ML estimates (not simulated directly)

ML-DFT-r2SCAN run on Pt6Fe in I4/mmm finished: incompressibility = 256 GPa
ML-r2SCAN+U+rVV10 run on monoclinic CuV2O6 (copper vanadium oxide) in C2/c, No. 15 finished: shear modulus = 24.4 GPa
ML-DFT-r2SCAN run on triclinic As2LiNaO7Zn in P-1, No. 2 finished: static dielectric constant = 8.9
ML-r2SCAN with HSE06's shift run on a-Ga-Se-As (38 at.% Se and 12 at.% As, balance Ga) (remark: a learned potential made the glass; this method failed a lab check) finished: predicted optical gap E_opt from Tauc extrapolation = 1.31 eV
ML-DFT-r2SCAN run on W host with Pd solute at T = 600 K finished: intergranular segregation free energy = -1.51 eV
ML-DFT-r2SCAN run on amorphous Sb26Se59S15 (remark: a learned potential made the glass) finished: static dielectric constant = 19.5
ML-r2SCAN+rVV10 with HSE06 band edges run on hexagonal WSe2(0001)/cubic Li2Se(110) heterostructure, fit 2 finished: valence band lineup (WSe2 measured from Li2Se) = 0.66 eV
ML-DFT-HSE06 run on hexagonal BaGdO7TmZn3 in P63mc, No. 186 finished: high-frequency dielectric constant ε∞ = 3.69
ML-DFT-r2SCAN run on a-SiO2/a-HfO2 (oxide layer: 75% Ce + 25% In) (remark: a learned potential made the glass; this method failed a lab check; the HfO2 is largely crystalline) finished: ΔVth = -0.422 V
ML-DFT-r2SCAN run on tetragonal CaHfNi2Sb2 (calcium hafnium nickel antimonide) in I-42d, No. 122, temperature: 300 finished: lattice contribution to the thermal conductivity at room temperature (directional average, single isotope per element, r2SCAN + BTE) = 5.3 W/(m K)
ML-DFT-r2SCAN run on trigonal GeHf3Mg2O16Sr6 in P-3m1, No. 164 (remark: without LO-TO splitting) finished: highest-frequency Γ mode without LO–TO splitting = 814 1/cm
ML-r2SCAN with HSE06's shift run on a-B-Y-O (cation ratio B:Y = 52:48) (remark: a learned potential made the glass; this method failed a lab check) finished: predicted optical gap E_opt from Tauc extrapolation = 6.35 eV